Machine-learning estimates, not calculations

hafnon (HfSiO4), pair made of a substitutional lanthanum impurity at the hafnium site and a vacant oxygen site by ML-HSE06 => association energy for La_Hf^- + Va_O^2- ⇌ (La_Hf-Va_O)^3- (positive = bound) -0.23 eV
BAs [F-43m], Cu migration by the interstitial mechanism, zinc-blende, charge 0 by ML-r2SCAN => migration barrier 1.07 eV
bixbyite Y2O3 [Ia-3], interstitial argon diffusion, neutral charge state by ML-r2SCAN => migration barrier 1.71 eV
rhombohedral LaAlO3 [R-3c], interstitial cobalt diffusion, 3+ charge state by ML-predicted r2SCAN => migration barrier 2.51 eV
bixbyite In2O3 [Ia-3], Hf on In's site next to Se on O's site by ML-estimated HSE06 => association energy for Fermi level in the middle of the gap (positive = bound) -0.19 eV
zinc-blende InP [F-43m], interstitial germanium diffusion, 4+ charge state by ML-HSE06 => migration barrier 2.01 eV
wurtzite AlN [P63mc], pair made of a substitutional phosphorus impurity at the nitrogen site and a carbon interstitial defect by ML-HSE06 (remark: shallow levels aren't counted) => (2-/-) thermodynamic transition level above the valence band edge 4.03 eV
InGaZnO4 [P2/m], pair made of a substitutional sodium impurity at the indium site and a substitutional tin impurity at the gallium site, chemically ordered alloy by estimated HSE06 (remark: shallow levels aren't counted) => (0/+) thermodynamic transition level above the valence band edge 0.34 eV
quartz (SiO2) [P3221], pair made of a substitutional zinc impurity at the silicon site and an oxygen interstitial by surrogate HSE06 => association energy for Zn_Si^2- + O_i^0 ⇌ (Zn_Si-O_i)^2- (positive = bound) 0.29 eV
orthorhombic YF3 [Pnma], interstitial nitrogen diffusion, 1- charge state by ML-HSE06 => migration barrier 0.91 eV
wurtzite GaN [P63mc], pair made of a substitutional sulfur impurity at the nitrogen site and a lithium interstitial defect by ML-estimated HSE06 => association energy for Fermi level in the middle of the gap (positive = bound) -0.42 eV
zinc-blende CdTe [F-43m], interstitial F next to interstitial Mn by surrogate HSE06 => association energy for F_i^- + Mn_i^2+ ⇌ (F_i-Mn_i)^+ (positive = bound) 0.8 eV
alpha-Al2O3 [R-3c], C on Al's site next to Sn on Al's site by ML-estimated HSE06 => association energy for C_Al^- + Sn_Al^+ ⇌ (C_Al-Sn_Al)^0 (positive = bound) 1.34 eV
SiGe [F-43m], Ag migration by the interstitial mechanism, ordered zinc-blende, charge 0 by ML-estimated r2SCAN => migration barrier 0.48 eV
diamond cubic Si, pair made of a substitutional sulfur impurity and a nickel interstitial defect by ML-predicted HSE06 (remark: shallow levels aren't counted) => (0/+) thermodynamic transition level above the valence band edge 0.68 eV
diamond-cubic Ge, pair made of a single vacancy and a chromium interstitial defect by ML-predicted HSE06 => association energy for neutral defects (positive = bound) 2.91 eV
β-Si3N4 [P63/m], pair made of a substitutional cadmium impurity at the silicon site and a substitutional yttrium impurity at the silicon site by ML-HSE06 (remark: shallow levels aren't counted) => (-/0) thermodynamic transition level above the valence band edge 0.95 eV
rock-salt MgO [Fm-3m], interstitial titanium diffusion, 3+ charge state by ML-predicted r2SCAN => migration barrier 1.7 eV
4H-SiC, pair made of a substitutional beryllium impurity at the silicon site and a substitutional vanadium impurity at the silicon site by ML-predicted HSE06 (remark: shallow levels aren't counted) => (3-/2-) thermodynamic transition level above the valence band edge 3.12 eV
fluorite CaF2, pair made of a substitutional carbon impurity at the fluorine site and a substitutional gallium impurity at the fluorine site by surrogate HSE06 (remark: shallow levels aren't counted) => (4+/5+) thermodynamic transition level above the valence band edge 2.79 eV
β-Ga2O3 [C2/m], pair made of a substitutional arsenic impurity at the oxygen site and a chromium interstitial defect by surrogate HSE06 => association energy for As_O^+ + Cr_i^2+ ⇌ (As_O-Cr_i)^3+ (positive = bound) 0.07 eV
A-type La2O3, pair made of a substitutional tantalum impurity at the lanthanum site and a vacant lanthanum site by ML-HSE06 (remark: shallow levels aren't counted) => (2-/-) thermodynamic transition level above the valence band edge 4.73 eV
Cu2O [Pn-3m], pair made of a chromium interstitial defect and an iron interstitial defect by ML-HSE06 => association energy for Cr_i^+ + Fe_i^+ ⇌ (Cr_i-Fe_i)^2+ (positive = bound) -0.05 eV
HfZrO4 [Pc], zirconium divacancy, chemically ordered alloy by ML-HSE06 => association energy for Va_Zr^2- + Va_Zr^2- ⇌ (Va_Zr-Va_Zr)^4- (positive = bound) 1.02 eV